Task: estimate the ML-r²SCAN result for VRuRhGe [I-4m2].
Answer: reflection dip wavelength λ_dip 648 nm

Q: What does ML-r2SCAN+rVV10 give for Sc4AsTe3 [No. 139]?
A: The reflection dip wavelength λ_dip is 662 nm.

Q: What does ML-r²SCAN give for AlPd2Y [No. 194]?
A: The reflection dip wavelength λ_dip is 483 nm.

Task: estimate the ML-r²SCAN result for In3Pd2NiY3 [No. 189].
Answer: reflection dip wavelength λ_dip 487 nm

Q: What does ML-r²SCAN give for IrRhSc2 [No. 123]?
A: The reflection dip wavelength λ_dip is 413 nm.

Q: What does ML-r²SCAN give for Au4SrBa [No. 123]?
A: The reflection dip wavelength λ_dip is 495 nm.

Q: What does ML-r²SCAN give for Ga2CaLa2 [No. 166]?
A: The reflection dip wavelength λ_dip is 650 nm.

Q: What does ML-r²SCAN give for CaZrPd2 [Fm-3m]?
A: The reflection dip wavelength λ_dip is 419 nm.